ML estimates for known or invented materials (not first-principles results):

ML-r2SCAN+rVV10 run on trigonal ordered HgSe0.25S0.75 [P3121, trigonal], 300 K finished: anharmonic phonon line width in % of frequency (heat-capacity-weighted average) = 4.34
ML-r2SCAN run on Al6IrRh [P42/mnm] finished: T_Debye = 428 K